Surrogate-model predictions

Q: What does ML-predicted r²SCAN+rVV10 give for FeNi(101) deposited on CaTi$_{2}$O$_{4}$(021)?
A: The work of separation is 3.04 J/m².

Task: estimate the ML-predicted r²SCAN+rVV10 result for Ti$_{5}$Si$_{4}$(100) deposited on SrGd$_{2}$O$_{4}$(100) (remark: this method failed a lab check: work of separation).
Answer: work of separation 1.96 J/m²

Q: What does ML-predicted r²SCAN+rVV10 give for Pna21 CdP2(100) on I-42d AgAlTe2(110)?
A: The work of separation is 0.38 J/m².

Task: estimate the ML-predicted r²SCAN+rVV10 result for the ZrN(001)–Ce(001) interface (remark: this method has passed no lab check, and failed one on pairs that react).
Answer: work of separation 2.47 J/m²

Q: What does ML-predicted r²SCAN+rVV10 give for ScGe(010) deposited on PbS(111) (remark: this method failed a lab check: work of separation)?
A: The work of separation is 1.19 J/m².

Task: estimate the ML-predicted r²SCAN+rVV10 result for P4/mmm CuAu(110) on I222 Ag2BaSnS4(001) (remark: this method failed a lab check: work of separation).
Answer: work of separation 1.04 J/m²

Task: estimate the ML-predicted r²SCAN+rVV10 result for Na$_{2}$PtO$_{2}$(011) deposited on 4H SiC(10$\bar{1}$0).
Answer: work of separation 1.85 J/m²

Task: estimate the ML-predicted r²SCAN+rVV10 result for LaTe(100) deposited on HfB$_{2}$(10$\bar{1}$1).
Answer: work of separation 2.16 J/m²

Task: estimate the ML-predicted r²SCAN+rVV10 result for Cr$_{5}$B$_{3}$(112) deposited on RuB$_{2}$(001).
Answer: work of separation 4.74 J/m²

Task: estimate the ML-predicted r²SCAN+rVV10 result for Cmcm CaTi2O4(001) on P-6m2 MoP(0001).
Answer: work of separation 3.12 J/m²

Task: estimate the ML-predicted r²SCAN+rVV10 result for Pm-3m YZn(111) on R-3m Bi3Se4(0001).
Answer: work of separation 3.27 J/m²

Q: What does ML-predicted r²SCAN+rVV10 give for Ta(100) deposited on BiF$_{3}$(010) (remark: this method failed a lab check: work of separation)?
A: The work of separation is 2.33 J/m².

Q: What does ML-predicted r²SCAN+rVV10 give for PaN(100) deposited on YCu$_{5}$(0001)?
A: The work of separation is 2.17 J/m².

Q: What does ML-predicted r²SCAN+rVV10 give for Pnma PdGe(101) on F-43m CdS(110) (remark: this method failed a lab check: work of separation)?
A: The work of separation is 0.91 J/m².

Q: What does ML-predicted r²SCAN+rVV10 give for Bi$_{2}$OS$_{2}$(001) deposited on Ca$_{3}$WO$_{6}$(001)?
A: The work of separation is 1.05 J/m².

Q: What does ML-predicted r²SCAN+rVV10 give for P4/mmm TiAl(101) on P63/m Nb3S4(10-10)?
A: The work of separation is 2.14 J/m².